1. Rb4BaU3O12 (space group Im-3m): ML-r2SCAN+rVV10 electron effective mass 21.2 electron masses
2. CdAl2Te3Se (space group P1): ML-r2SCAN+rVV10 electron effective mass 0.262 electron masses
3. Ca2CeF8 (space group C2/m): ML-r2SCAN electron effective mass 40 electron masses
4. ZnGa2S4 (space group C2/m): ML-r2SCAN+rVV10 electron effective mass 0.29 electron masses
5. Cs5Ag5ZnAs4 (space group Cmm2): ML-r2SCAN+rVV10 electron effective mass 0.43 electron masses
6. ordered Mg0.5Zn0.5Ni2O4 (space group C2/m): ML-r2SCAN+U electron effective mass 1.17 electron masses
7. ordered Ba0.5Ca1.5HfCdSe5 (space group Cmc2_1): ML-r2SCAN+rVV10 electron effective mass 0.54 electron masses
8. Rb2CeYSe4 (space group P2/m): ML-r2SCAN+rVV10 electron effective mass 1.89 electron masses
9. AcBrClF (space group R3m): ML-r2SCAN+rVV10 electron effective mass 0.61 electron masses
10. CsPdAlF6 (space group Pnma): ML-r2SCAN electron effective mass 25.1 electron masses
11. C17H11Br2NO2 (space group P-1): ML-r2SCAN+rVV10 electron effective mass 7.0 electron masses
12. Te10H10C10BrClO6 (space group P222_1): ML-r2SCAN+rVV10 electron effective mass 2.10 electron masses
13. Cu6As3P5Se20 (space group C2): ML-r2SCAN+rVV10 electron effective mass 0.78 electron masses
14. Sb2O2SeS2 (space group R-3m): ML-r2SCAN+rVV10 electron effective mass 0.34 electron masses
15. Li4TlNbO6 (space group C2): ML-r2SCAN electron effective mass 0.80 electron masses
16. Cu2CdSn3S8 (space group R-3m): ML-r2SCAN+rVV10 electron effective mass 0.233 electron masses